Machine-learning estimates, not calculations

| Compound | Method | Remark | W_sep [J/m2] |
|---|---|---|---|
| orthorhombic CaAg(010)/1T'-MoTe2(001) | surrogate r²SCAN+rVV10 | - | 1.13 |
| double perovskite tricalcium tungstate (001)/tetragonal copper gallium diselenide (110) | surrogate r²SCAN+rVV10 | - | 0.96 |
| orthorhombic disilicon dinitride oxide (100)/rhombohedral CaPdF6(01-12) | surrogate r²SCAN+rVV10 | - | 2.01 |
| hexagonal vanadium diboride (10-11)/monoclinic arsenic trisulfide (010) | surrogate r²SCAN+rVV10 | this method failed a lab check: work of separation | 1 |
| fcc nickel(110)/orthorhombic Ti9Se2(010) | surrogate r²SCAN+rVV10 | - | 3.58 |
| post-perovskite CaPtO3(010)/tin selenide (111) [Cmcm] | surrogate r²SCAN+rVV10 | - | 1.52 |
| cubic germanium telluride (111)/orthorhombic AlO2H(100) | surrogate r²SCAN+rVV10 | - | 0.31 |
| rhombohedral PtTe(0001)/orthorhombic tin monosulfide (100) | surrogate r²SCAN+rVV10 | this method failed a lab check: work of separation | 0.42 |
| cubic hafnium dodecaboride (100)/orthorhombic strontium carbonate (101) | surrogate r²SCAN+rVV10 | this method failed a lab check: work of separation | 1.11 |
| monoclinic titanium trisulfide (001)/orthorhombic GeAsSe(001) | surrogate r²SCAN+rVV10 | - | 0.27 |
| orthorhombic ZrGeTe4(010)/tetragonal InGaSb2(100) [zincblende (110)] | surrogate r²SCAN+rVV10 | - | 0.23 |
| cubic TiRu(110)/hexagonal nickel antimonide (10-10) | surrogate r²SCAN+rVV10 | - | 2.56 |
| F-43m AgI(110) on I-42d CuAlSe2(110) | surrogate r²SCAN+rVV10 | - | 0.38 |
| Cu3Au(111)/YLF(101) interface | surrogate r²SCAN+rVV10 | this method failed a lab check: a work of adhesion's change between two substrates | 0.45 |
| orthorhombic Nb2B3(010)/orthorhombic tin monosulfide (100) | surrogate r²SCAN+rVV10 | this method failed a lab check: work of separation | 2.33 |
| trigonal cadmium metaarsenate (10-10)/hexagonal barium nickelate (11-20) | surrogate r²SCAN+rVV10 | - | 1.2 |